Estimates for ideal, clean interfaces

Task: estimate the estimated r2SCAN+rVV10 result for Ti$_{2}$AlC (0001) grown on Pt (111).
Answer: interfacial work of separation 6.19 J/m^2

Task: estimate the estimated r2SCAN+rVV10 result for HfH$_{2}$ (112) grown on TlF (001) (remark: this method failed a lab check: work of separation).
Answer: interfacial work of separation 1.31 J/m^2

Task: estimate the estimated r2SCAN+rVV10 result for SmRh (110) grown on ZrCoBi (110) (remark: this method failed a lab check: work of separation).
Answer: interfacial work of separation 2.72 J/m^2

Q: What does estimated r2SCAN+rVV10 give for 4H SiC (11-20) grown on BiGaO$_{3}$ (001)?
A: The interfacial work of separation is 2.1 J/m^2.

Task: estimate the estimated r2SCAN+rVV10 result for YPd$_{3}$ (110) grown on Co$_{2}$FeAl (110).
Answer: interfacial work of separation 3.8 J/m^2

Q: What does estimated r2SCAN+rVV10 give for LaMg$_{3}$ (110) grown on TiSi$_{2}$ (021) [Cmcm]?
A: The interfacial work of separation is 2.37 J/m^2.

Task: estimate the estimated r2SCAN+rVV10 result for Pd$_{3}$Sn (100) grown on Ru (0001).
Answer: interfacial work of separation 4.06 J/m^2

Q: What does estimated r2SCAN+rVV10 give for P6/mmm YB2(11-20) on Pm-3m ScAl3(111)?
A: The interfacial work of separation is 2.48 J/m^2.

Task: estimate the estimated r2SCAN+rVV10 result for Bi$_{2}$OS$_{2}$ (001) grown on tetragonal PbTiO$_{3}$ (100).
Answer: interfacial work of separation 1.27 J/m^2

Q: What does estimated r2SCAN+rVV10 give for rhombohedral MoS$_{2}$ (0001) grown on Ba$_{3}$P$_{2}$O$_{8}$ (0001)?
A: The interfacial work of separation is 0.29 J/m^2.

Q: What does estimated r2SCAN+rVV10 give for tetragonal PbTiO$_{3}$ (210) grown on PbS (110)?
A: The interfacial work of separation is 0.82 J/m^2.

Q: What does estimated r2SCAN+rVV10 give for CaTi$_{2}$O$_{4}$ (010) grown on Au (100)?
A: The interfacial work of separation is 2.07 J/m^2.

Q: What does estimated r2SCAN+rVV10 give for V (111) grown on SrMg$_{2}$As$_{2}$ (0001) (remark: this method failed a lab check: work of separation)?
A: The interfacial work of separation is 2.53 J/m^2.

Q: What does estimated r2SCAN+rVV10 give for Cmcm Pd3Te2(010) on P-4m2 Si3Ge(112) [diamond structure (110)] (remark: this method failed a lab check: work of separation)?
A: The interfacial work of separation is 1.88 J/m^2.

Q: What does estimated r2SCAN+rVV10 give for BaMg$_{2}$P$_{2}$ (0001) grown on K$_{2}$Pt (110)?
A: The interfacial work of separation is 0.71 J/m^2.

Q: What does estimated r2SCAN+rVV10 give for Mo$_{2}$B (211) grown on OsAl$_{2}$ (101) (remark: this method failed a lab check: work of separation)?
A: The interfacial work of separation is 4.02 J/m^2.

Task: estimate the estimated r2SCAN+rVV10 result for PtS (101) grown on BaSnO$_{3}$ (110).
Answer: interfacial work of separation 1.14 J/m^2

Task: estimate the estimated r2SCAN+rVV10 result for P-31m InSiTe3(0001) on P-3m1 Tm2O2S(0001).
Answer: interfacial work of separation 0.3 J/m^2

Q: What does estimated r2SCAN+rVV10 give for Pd$_{3}$B (110) grown on MoGe$_{2}$ (001)?
A: The interfacial work of separation is 3.17 J/m^2.

Task: estimate the estimated r2SCAN+rVV10 result for Ir$_{3}$Si (001) grown on Bi$_{2}$Te$_{2}$S (0001) (remark: this method failed a lab check: work of separation).
Answer: interfacial work of separation 1.42 J/m^2

Task: estimate the estimated r2SCAN+rVV10 result for trigonal Si$_{3}$N$_{4}$ (10-10) grown on orthorhombic CaSnO$_{3}$ (100).
Answer: interfacial work of separation 4.09 J/m^2

Task: estimate the estimated r2SCAN+rVV10 result for LaPb$_{3}$ (100) grown on ferroelectric orthorhombic HfO$_{2}$ (100) (remark: this method failed a lab check: work of separation).
Answer: interfacial work of separation 1.22 J/m^2

Q: What does estimated r2SCAN+rVV10 give for YAlO$_{3}$ (100) with an Os (0001) overlayer (remark: this method failed a lab check: a work of adhesion's change between two substrates)?
A: The interfacial work of separation is 1.43 J/m^2.

Task: estimate the estimated r2SCAN+rVV10 result for YbHg (111) grown on HoHg (100).
Answer: interfacial work of separation 2.36 J/m^2